Approximate values from a learned model for real and hypothetical materials (not simulated directly):

When Hf21Sc3InN7 (space group P21/c) is calculated with ML-r2SCAN, the shear modulus is 80 GPa.
We ran ML-r2SCAN+rVV10 on MgZnH28C24N16 (space group P21) and found that its mean electron effective mass is 8 electron masses.
When MnCuGe (space group F4̄3m, No. 216) is calculated with ML-r2SCAN, the formation energy is -0.1 eV per atom.
We ran ML-HSE06 on NaLiHg₂TeSe₄ (space group P2₁/c, No. 14) and found that its predicted band gap is 1.7 eV.
When Fm-3m SrTe(100) on F-43m ZnSe(110) is calculated with ML-r2SCAN+rVV10 (remark: this method failed a lab check), the work of separation is 0.3 J/m².
We ran ML-r2SCAN, quasi-harmonic to first order on TbB₂C (space group R3̄m, No. 166) and found that its mean linear thermal expansion at 300 K by r2SCAN is 6 10⁻⁶/K.
We ran ML-r2SCAN on the (100) surface of Ho3FeP7 (space group Cmcm) and found that its surface energy is 1.2 J/m².
When amorphous Si70Sr30 oxynitride with 30% N is calculated with an ML model of a learned potential, the density is 3.2 g/cm³.
When a two-layer SrThI₆ slab is calculated with ML-r2SCAN+rVV10 (remark: this method failed a lab check), the work of separation is 0.27 J/m².
We ran ML-HSE06 on Na₄Fe₂Si₃Rh₃S₁₃ (space group P3̄1m, No. 162) and found that its static dielectric constant is 12.
When the β-Al₀.₂₅In₀.₂₅Ga₁.₅O₃/β-(InₓGa₁₋ₓ)₂O₃ (x = 0.125) interface on a (001) β-Al₀.₇₅Ga₁.₂₅O₃ substrate is calculated with an ML model of a dielectric-dependent hybrid+SOC (remark: this method failed a lab check), the hole barrier from the first layer into the second is 0.0 eV.
We ran ML-r2SCAN with HSE06's shift on amorphous Fe81Ti13Al6 oxide (remark: a learned potential made the glass; this method failed a lab check) and found that its predicted Tauc gap is 3.9 eV.
When Ac₃Bi₂S (space group Immm, No. 71) is calculated with ML-r2SCAN, from the Fermi surface, the mean plasma frequency is 3.1 eV.
When Cs₂BeCd₂Te₄ (space group Ibam, No. 72) is calculated with ML-r2SCAN+rVV10, the shear modulus is 11 GPa.
We ran ML-HSE06+SOC on AlP0.5Sb0.5/In0.75Al0.25P on In0.125Al0.875As(001) (remark: this method failed a lab check) and found that its electron barrier from the first layer into the second is 0.1 eV.
When the Zn(0001)/LiNbO₃(112̄0) interface is calculated with ML-r2SCAN+rVV10 with HSE06 band edges, the electron barrier is 0.6 eV.